Estimates, from a fitted model

# ML-estimated fundamental band gap [electron volts]; ML-estimated Debye temperature [K]
C0.4O0.6 4.64 280
CeMgP2Au 0.59 260
Ga2EuO4 2.70 370
Bi2Se2TeZn 0.46 170
AlTa4S8 (space group F-43m, #216) 0.33 300
In0.63Ga0.37P (space group P63mc, #186) 1.80 340
OsF4 (osmium(IV) fluoride) 1.50 220
BaSbSe2N (space group Pnma, #62) 1.58 190
Sc2Tb3S7 1.93 320
CeNa8O6 3.31 460
MoS1.17Se0.83 1.75 280
Ag2Ti2As2S11 1.45 240
Na2ZnSn1.8Ge0.2S6 2.86 220
Zr4Tc6B2S11 0.96 360
OsNbSb 0.97 300
CsCl0.9Br0.1 7.76 170